Values estimated by a neural network

When Hf3NiPt2Al3 (P-62m) is calculated with ML-r2SCAN, the electrical resistivity at 300 K is 38 μΩ cm.
We ran ML-r2SCAN on Mg22Ga8Sn3Pt6 (R-3) and found that its electrical resistivity at 300 K is 36 μΩ cm.
We ran ML-r2SCAN on Pt3AlSi5 (Imm2) and found that its electrical resistivity at 300 K is 22 μΩ cm.
We ran ML-r2SCAN on CoNi3Fe5 (P3m1) and found that its electrical resistivity at 300 K is 6 μΩ cm.